Properties predicted by machine learning for possibly hypothetical materials:

When O6 Sr3 Te1 in P2₁/c is calculated with ML-r²SCAN, the static relative permittivity is 13.6.

When NiMnO2F2 in Pc is calculated with ML-r²SCANh, the static relative permittivity is 9.9.

We ran ML-r²SCAN+D4 on O6 Se2 Sn1 in Pa3̄ and found that its static relative permittivity is 7.1.

When As1 S3 Sb1 in Pnma is calculated with ML-r²SCAN and r²SCAN+rVV10, the static relative permittivity is 66.

We ran ML-r²SCAN+rVV10 on Cs8Zr3VAs8 in P-4m2 and found that its static relative permittivity is 11.8.

When CsAcMnSe3 in Cmcm is calculated with ML-r²SCAN+rVV10 and HSE06, the static relative permittivity is 9.4.

When Mn2 O7 Sb2 in C2/m is calculated with ML-PBEsol+U, the static relative permittivity is 13.1.

When In1 Li1 Te4 Zn2 in I4̄2m is calculated with ML-r²SCAN+rVV10, the static relative permittivity is 9.9.

When CuIn4AlTe8 in P-42m is calculated with ML-r²SCAN and r²SCAN+rVV10, the static relative permittivity is 12.4.

When Lu4 O9 Sr3 in R3 is calculated with ML-r²SCAN0, the static relative permittivity is 15.2.

We ran ML-r²SCAN on B2 S3 in P2₁/c and found that its static relative permittivity is 5.01.

When B36 Ba3 N1 Si9 in R3m is calculated with ML-r²SCAN, the static relative permittivity is 10.6.

When CuNbO3F in P-1 is calculated with ML-r²SCAN and HSE06, the static relative permittivity is 12.2.

We ran ML-r²SCAN+U and HSE06 on B1 Cr1 Mn2 O5 in Pbam and found that its static relative permittivity is 10.7.

When Ga1 La3 O6 in Cmc2₁ is calculated with ML-r²SCAN, the static relative permittivity is 17.1.

When LiNd6MnMo6O23 in P1 is calculated with ML-r²SCAN+U and HSE06, the static relative permittivity is 22.1.

When Ba4 Mn1 O6 in R3̄c is calculated with ML-r²SCAN, the static relative permittivity is 21.5.

When Ge3 N8 Sn1 Zn4 in Pna2₁ is calculated with ML-HSE, the static relative permittivity is 9.9.

When Ca4 P8 Sr1 in C2/m is calculated with ML-r²SCAN and r²SCAN+rVV10, the static relative permittivity is 14.8.

We ran ML-r²SCAN on BaMgGeS4 in P21/m and found that its static relative permittivity is 12.6.

We ran ML-r²SCAN and HSE06 on Ca2 O8 Ru3 in P1 and found that its static relative permittivity is 14.6.

We ran ML-r²SCAN on Ba3SrLa4Se6O4 in Pca21 and found that its static relative permittivity is 17.0.

When F3 O1 Ta1 in P2₁2₁2₁ is calculated with ML-r²SCAN, the static relative permittivity is 12.7.

We ran ML-r²SCAN and r²SCAN+rVV10 on BaCaSeS in C2/c and found that its static relative permittivity is 12.0.

When CdScRhS4 in Imma is calculated with ML-r²SCAN and PBEsol+U, the static relative permittivity is 14.7.

We ran ML-r²SCAN and r²SCAN+rVV10 on ordered AlAs₀.₈P₀.₂ in P2₁ and found that its static relative permittivity is 10.1.

When Ti2SiGe3Se12 in Cc is calculated with ML-r²SCAN and r²SCAN+rVV10, the static relative permittivity is 11.2.

We ran ML-r²SCAN on As4 Be1 Ga2 Si1 in I4̄ and found that its static relative permittivity is 12.1.

We ran ML-r²SCAN+rVV10 on scheelite-type CaZnF₄ and found that its static relative permittivity is 12.0.

When O2 Tc1 in P4/ncc is calculated with ML-r²SCAN+U and PBEsol+U, the static relative permittivity is 21.2.

We ran ML-r²SCAN+U on BiV3O9 in C2/m and found that its static relative permittivity is 25.9.

We ran ML-r²SCAN+U on AgVNO5 in C2/m and found that its static relative permittivity is 12.5.